Estimated by a model fitted to DFT

Formula; Symmetry; System; Functional; Remark; Ec − ε(0/+1) [eV]
monoclinic ZrO2; P21/c; complex formed by substitutional W on the Zr site and substitutional Ta on the Zr site (W_Zr–Ta_Zr); estimated HSE06; shallow levels aren't counted; 0.7